Estimates, from a fitted model

# ML-estimated E_g [eV]; ML-estimated hardness H [gigapascals]; ML-estimated melting point [kelvin]
EuSiO$_3$, 2.70 8.7 1791
orthorhombic Sn$_2$NaN$_3$ (Cmc2$_1$, #36), 1.79 7.2 1437
tetragonal PdFe$_2$BaO$_5$ (P4/mbm, #127), 1.45 6.5 1598
Sr$_2$ZnO$_2$Ni$_2$Se$_2$, 1.14 4.03 1466
Cr$_{0.25}$Fe$_{0.75}$SnSbO$_6$, 2.41 10.3 1655
CaIn2Te4, 1.20 1.37 1080
AlRbAg$_2$P$_2$, 1.32 3.13 1154
Cr$_{0.97}$P$_{0.03}$O$_3$, 1.43 2.63 512